Estimates, from a fitted model

For each compound: ML-estimated electron affinity [eV]; ML-estimated static dielectric constant ε(0)
Ba₇Mn₃Se₁₀: 2.3 11.5
FeH₄SBrN₃O₃: 3.5 5.1
Zn3P1.3N0.7 (space group P42/nmc): 3.5 17.3
tetragonal Ag₂BeGeS₄ (space group I4̄, no. 82): 4.0 8.7
Ga₀.₁₀₀₅Rh₀.₅₆₉₅O₂: 6.0 8.9
Ti0.85Sn0.15O2: 4.9 59